Estimated by a model fitted to DFT

With ML-estimated r2SCAN+rVV10, we obtain for cubic YPd3 (110) on cubic GaAs (100) (remark: this method failed a lab check: work of separation) a work of separation of 2.5 J m-2.
With ML-estimated r2SCAN+rVV10, we obtain for face-centered cubic Pd (111) on cubic LiZn (111) a work of separation of 3.1 J m-2.
Calculations on CsCl-type ErMg (100) on tetragonal RbAlF4 (100) with ML-estimated r2SCAN+rVV10 (remark: this method failed a lab check: work of separation) yield a work of separation of 1 J m-2.
Calculations on P63/mmc MoTe2(0001) on Pnnm RuSb2(110) with ML-estimated r2SCAN+rVV10 yield a work of separation of 0.4 J m-2.
Calculations on cubic Ti2C (100) on stannite-type Cu2CdSnTe4 (001) with ML-estimated r2SCAN+rVV10 (remark: this method failed a lab check: work of separation) yield a work of separation of 2.1 J m-2.
With ML-estimated r2SCAN+rVV10, we obtain for orthorhombic PtF4 (100) on rhombohedral Ga2O3 (01-12) a work of separation of 1.3 J m-2.
With ML-estimated r2SCAN+rVV10, we obtain for cubic YSb (100) on orthorhombic Cu3Sn (001) a work of separation of 1.1 J m-2.
Calculations on bcc Cs (110) on hexagonal BN (0001) with ML-estimated r2SCAN+rVV10 (remark: this method failed a lab check: work of separation) yield a work of separation of 0.3 J m-2.
Calculations on tetragonal SrMoO4 (001) on hexagonal MgTe (11-20) with ML-estimated r2SCAN+rVV10 yield a work of separation of 0.7 J m-2.
With ML-estimated r2SCAN+rVV10, we obtain for Fm-3m Co2MnGa(110) on Fd-3m ZnGa2O4(100) (remark: this method failed a lab check: work of separation) a work of separation of 2.3 J m-2.
With ML-estimated r2SCAN+rVV10, we obtain for face-centered cubic Pt (111) on orthorhombic SrCaGe (001) (remark: this method failed a lab check: work of separation) a work of separation of 2.9 J m-2.
Calculations on orthorhombic NiGe (001) on hexagonal Ta2AlC (0001) with ML-estimated r2SCAN+rVV10 yield a work of separation of 4 J m-2.
With ML-estimated r2SCAN+rVV10, we obtain for cubic Fe (110) on NaCl-type TbAs (100) a work of separation of 2.3 J m-2.
Calculations on orthorhombic SrN6 (011) on Nowotny–Juza LiZnN (110) with ML-estimated r2SCAN+rVV10 yield a work of separation of 0.6 J m-2.
Calculations on Pm-3m VIr3(110) on Ibam V6Si5(011) with ML-estimated r2SCAN+rVV10 yield a work of separation of 4.8 J m-2.
With ML-estimated r2SCAN+rVV10, we obtain for bixbyite-type Pr2O3 (110) on cubic CdS (110) a work of separation of 1.2 J m-2.
Calculations on Pd(111) on NiSi2(111) (fluorite structure) with ML-estimated r2SCAN+rVV10 (remark: this method has passed no lab check, and failed one on pairs that react) yield a work of separation of 4.2 J m-2.
With ML-estimated r2SCAN+rVV10, we obtain for hexagonal Hf (0001) on hexagonal CdSe (10-10) (remark: this method failed a lab check: work of separation) a work of separation of 2 J m-2.
Calculations on cubic CoSi (110) on MgCu2-type YNi2 (111) with ML-estimated r2SCAN+rVV10 yield a work of separation of 3.7 J m-2.
With ML-estimated r2SCAN+rVV10, we obtain for tetragonal WSi2 (101) on NaCl-type TbAs (100) a work of separation of 1.7 J m-2.
With ML-estimated r2SCAN+rVV10, we obtain for tetragonal LaCuOSe (101) on trigonal AgScSe2 (0001) a work of separation of 1.3 J m-2.
With ML-estimated r2SCAN+rVV10, we obtain for tetragonal CoPt (001) on β-ZrMo2O8 (20-1) (remark: this method failed a lab check: work of separation) a work of separation of 2 J m-2.
With ML-estimated r2SCAN+rVV10, we obtain for cubic Ca (110) on tetragonal BiOI (001) (remark: this method failed a lab check: work of separation) a work of separation of 0.7 J m-2.
Calculations on Fd-3m HfMo2(111) on R-3m NiCl2(0001) with ML-estimated r2SCAN+rVV10 (remark: this method failed a lab check: work of separation) yield a work of separation of 0.6 J m-2.
Calculations on L12 ScRh3 (111) on hexagonal Re (0001) with ML-estimated r2SCAN+rVV10 yield a work of separation of 5.5 J m-2.
Calculations on rhombohedral GeSb2Te4 (0001) on zircon-type TbAsO4 (100) with ML-estimated r2SCAN+rVV10 yield a work of separation of 0.3 J m-2.
With ML-estimated r2SCAN+rVV10, we obtain for cubic KZnF3 (100) on trigonal SrMg2Sb2 (0001) a work of separation of 1.2 J m-2.
With ML-estimated r2SCAN+rVV10, we obtain for Pm-3n Nb3Te(111) on Pnma InSbS3(001) (remark: this method failed a lab check: work of separation) a work of separation of 2.7 J m-2.
With ML-estimated r2SCAN+rVV10, we obtain for hexagonal GdInO3 (11-20) on rhombohedral RbSmO2 (0001) a work of separation of 0.4 J m-2.
With ML-estimated r2SCAN+rVV10, we obtain for Pnnm PtGe2(010) on I4/mcm Ba3TiS5(001) (remark: this method failed a lab check: work of separation) a work of separation of 1 J m-2.
With ML-estimated r2SCAN+rVV10, we obtain for Tl (0001) deposited on TiAl-ended Ti3AlC (111) (antiperovskite type) (remark: this method has passed no lab check, and failed one on pairs that react) a work of separation of 2 J m-2.
With ML-estimated r2SCAN+rVV10, we obtain for hexagonal Pd2Ge (10-10) on orthorhombic ZrGe2 (010) a work of separation of 2.9 J m-2.